- SrGeCd (Pnma, #62): ML-r2SCAN interband contribution to ε_2 at 0.75 eV 7
- BaO(100) covered by cubic ZrO₂(111): ML-r2SCAN+rVV10 with HSE06 band edges electron barrier from the substrate into the film -0.9 eV
- La₂Rh₄AuRu₃ (P4̄m2, #115): ML-r2SCAN lowest principal unscreened plasma frequency 2.5 eV
- Rb₂ZnGeS₄ (Fddd, #70): ML-r2SCAN+rVV10 shifted to the HSE06 gap photon energy hν at the 10 per micron onset of direct absorption 4.5 eV
- Ni(001) bonded to Ta-terminated TaB₂(0001): ML-r2SCAN+rVV10 (remark: this method failed a lab check) adhesion energy W_ad (capped at twice the metal's surface energy) 6 J m⁻²
- ZrSe₂(0001) covered by Ni₂B(101): ML-r2SCAN+rVV10 interface dipole -0.3 eV
- LiIn₃P₂Se₂ (P4̄m2, #115), missing In atom (v_In), optimal growth conditions for forming the defect: ML-r2SCAN+rVV10 with HSE06 band edges (remark: further charges may be stable) formation energy (charge +1, Fermi level at VBM) 2.1 eV
- NiPd5Al2 (Pbam): ML-r2SCAN current spin polarisation P 19 %